Sr4Te7SF24 in P-31m by ML-r2SCAN+U -> conduction-band effective mass 1.8 m0
orthorhombic Sr2Pu4Mg3Ga7Au14 in Imm2, (001) surface plane by ML-DFT (r2SCAN) -> WF 3.4 eV
Pt3Sn (111)/LaScO3 (010) interface by ML-r2SCAN+rVV10 with HSE06 band edges -> Ec − EF at the interface 3.7 eV
hexagonal Sr2Mo3O8 in P63mc, (Sr_Mo + Mo_Sr) defect complex, charge: 0 by ML-r2SCAN+U -> antisite pair formation energy (nearby sites) 3.0 eV
Ta3Au on amorphous ZrO2 by ML-DFT (r2SCAN) (remark: a learned potential made the glass; this method failed a lab check) -> effective workfunction Φ_eff 4.0 eV
LaIn0.5Sc0.5O3/SrHfO3 heterojunction, (001) orientation, at the in-plane lattice constant of Ba0.5Pb0.5ZrO3 by an ML model of a dielectric-dependent hybrid + spin-orbit coupling (remark: this method failed a lab check) -> hole barrier from the first layer into the second layer 0.5 eV
monoclinic CoPd4Pt in C2/m, (021) surface plane by ML-DFT-PBEsol -> surface energy 1.9 J/m2
orthorhombic BiPSe3 in Pnma, bismuth self-interstitial, at the chemical potential limit most favorable to the defect by ML-r2SCAN+rVV10 with HSE06 band edges (remark: further charges may be stable) -> E_form (EF at midgap) 1.3 eV